Machine-learning estimates, not calculations

surrogate HSE06 run on α-quartz SiO2, C_O-Y_Si pair finished: complex binding energy for total charge -3 = -1.16 eV
ML-predicted HSE06 run on molybdenite (MoS2) in P63/mmc, La_Mo-P_S complex finished: defect-pair binding energy for La_Mo(+1) + P_S(-1) → La_Mo–P_S(0) = 1.06 eV
surrogate HSE06 run on ferroelectric orthorhombic HfO2, sodium at a hafnium site paired with an extra, interstitial cobalt atom finished: energy lowering upon pairing, Na_Hf(-1) + Co_i(+3) → Na_Hf–Co_i(+2) = 1.6 eV
ML-estimated HSE06 run on rutile TiO2 in P42/mnm, Ga occupying one Ti site and Sn at a site normally held by Ti side by side (remark: shallow levels aren't counted) finished: transition level above valence band (+1/0) = 0.31 eV
estimated HSE06 run on 4H-SiC, W on C's site next to interstitial F (remark: shallow levels aren't counted) finished: transition level for +3/+1 relative to the VBM = 0.1 eV
ML-predicted HSE06 run on SiGe, ordered as zinc blende (the real alloy is random), Bi_Si-Ni_i pair (remark: shallow levels aren't counted) finished: thermodynamic +1/-1 level above the valence band = 0.96 eV
surrogate HSE06 run on alpha-Al2O3, Nb_Al substitutional defect adjacent to substitutional Ca on the Al site finished: equilibrium binding energy at the conduction band's bottom = -0.47 eV
ML-HSE06 run on ZrO2 in P42/nmc, interstitial gallium diffusion, tetragonal, charge +3 finished: rate-limiting migration barrier = 1.66 eV
estimated HSE06 run on zinc-blende GaAs, Ag on Ga's site next to interstitial O finished: stabilization energy of the pair in Ag_Ga(-2) + O_i(0) → Ag_Ga–O_i(-2) = -0.02 eV
ML-estimated HSE06 run on wurtzite AlN in P63mc, Cl substituting for N as a nearest neighbour of substitutional Sn on the Al site finished: binding energy (positive if they attract) (Fermi level at the conduction band's bottom) = 1.47 eV
ML-HSE06 run on β-Ga2O3, Cu_i defect and the V_Ga defect side by side finished: defect-pair binding energy for v_Ga(0) + Cu_i(+2) → v_Ga–Cu_i(+2) = 2.47 eV
ML-predicted HSE06 run on hafnon (HfSiO4), Ge on Si's site next to Sn on Si's site (remark: shallow levels aren't counted) finished: thermodynamic +1/0 level above the valence band = 0.33 eV
estimated r2SCAN run on rhombohedral LaAlO3, Cd interstitial, q = +2 finished: hopping barrier for long-range diffusion = 1.21 eV
ML-predicted HSE06 run on wurtzite GaN, complex of a Si_Ga substitution and a K interstitial finished: complex binding energy for total charge +2 = -0.46 eV
surrogate HSE06 run on hexagonal La2O3, interstitial Mn atom adjacent to the Mg-on-La substitution (remark: shallow levels aren't counted) finished: thermodynamic charge transition level (+1/0) from the valence band = 2.99 eV
ML-r2SCAN run on Si, Mg_Si–V_Si pair with charge 0, diamond-cubic finished: migration barrier = 1.88 eV
estimated HSE06 run on 2H-WSe2 in P63/mmc, first-neighbour pair formed by Mg occupying one W site and a single B atom replacing W finished: fixed-charge binding energy for B_W(-1) + Mg_W(-2) → B_W–Mg_W(-3) = -0.13 eV
estimated HSE06 run on rutile GeO2 in P42/mnm, Mg substituting for Ge next to a Cu interstitial (remark: shallow levels aren't counted) finished: thermodynamic 0/-1 level above the valence band = 2.81 eV
surrogate HSE06 run on diamond-cubic Ge in Fd-3m, C interstitial beside an In atom occupying a Ge site (remark: shallow levels aren't counted) finished: transition level above valence band (0/-1) = 0.46 eV
ML-estimated r2SCAN run on WC-type TaN, I on Ta moving with a neighbouring V_Ta finished: energy barrier for diffusion (excluding formation) = 3.6 eV
ML-estimated HSE06 run on rutile SnO2, Ca substituting for Sn with a single Ta atom replacing Sn as its nearest neighbour finished: energy lowering upon pairing, Ca_Sn(-1) + Ta_Sn(+1) → Ca_Sn–Ta_Sn(0) = 0.99 eV
ML-HSE06 run on Si2N2O in Cmc21, one P atom in place of a host Si atom paired with Ti at a site normally held by Si at nearest-neighbour distance (remark: shallow levels aren't counted) finished: location of ε(0/-1) above the valence band edge = 5.12 eV
estimated HSE06 run on diamond (C), Bi_C substitutional defect as a nearest neighbour of one O atom in place of a host C atom finished: Fermi-level-dependent binding energy at mid-gap = 4.11 eV
surrogate r2SCAN run on zinc-blende CdTe, Y_Cd with a neighbouring V_Cd with charge -1 finished: energy barrier for diffusion (excluding formation) = 1.27 eV